ML-r2SCAN with hybrid band edges predicts that a Hf₀.₆Nd₀.₄O₁.₈ gate dielectric on GaN (remark: a learned potential made the glass; this method failed a lab check; 4f levels left out) has an electron tunneling barrier of 1.8 eV.
ML-DFT (r2SCAN) gives the (1 1 0) facet of AuIn₂Ga₂ [P4/mbm, no. 127] an electron work function of 4.1 eV.
ML-DFT (r2SCAN) gives the (0001) facet of BaSiV₂O₈ [P3̄m1, no. 164] (from the bulk band edges) an ionization potential (IP) of 5.3 eV.
ML-r2SCAN+rVV10 with HSE06 band edges predicts that Cu3Au(111) on YVO4(100) (zircon structure) has an electron barrier height of 0.4 eV.
ML-DFT (r2SCAN) predicts that C16H12ClNOS [P-1] has an optical dielectric constant calculated with r2SCAN of 3.2.
ML-DFT (r2SCAN) gives Li₂BaPbSe₄ [I4̄2m, no. 121] an optical dielectric constant calculated with r2SCAN of 6.2.
ML-DFT (r2SCAN) predicts that Au₂ZrSn [Fm3̄m, no. 225] has an electrical resistivity at 300 K of 41 μΩ-cm.
ML-r2SCAN+U predicts that Ca₃Ga₂WO₉ [C2/m, no. 12] has an electron effective mass m* of 2.2 mₑ.
ML-DFT (r2SCAN) gives Mg₃Nb₆O₁₁ [P3̄m1, no. 164] an average linear thermal expansion coefficient at 300 K of 5 ×10⁻⁶ K⁻¹.
ML-hybrid DFT (HSE06) gives YPb₅Ti₅O₂₀(PO₄) [C222, no. 21] an estimated band gap of 2.7 eV.
an ML model of a dielectric-dependent hybrid+SOC predicts that β-Al0.75Ga1.25O3/β-Al1.25In0.5Ga0.25O3 on β-Al0.5Ga1.5O3(001) (remark: this method failed a lab check) has a CBO (β-Al₁.₂₅In₀.₅Ga₀.₂₅O₃ relative to β-Al₀.₇₅Ga₁.₂₅O₃) of -0.2 eV.
ML-r2SCAN+rVV10 predicts that In(101)/BaSO₄(100) (remark: this method failed a lab check) has an interfacial cleavage energy of 0.3 J m⁻².